# Surrogate-model predictions for real and hypothetical materials

With ML-r2SCAN+rVV10, we obtain for SrCuAs (10-10) [P6_3/mmc] covered by Nb4N5 (001) [I4/m] (remark: this method failed a lab check) a separation work of 1.03 J m⁻².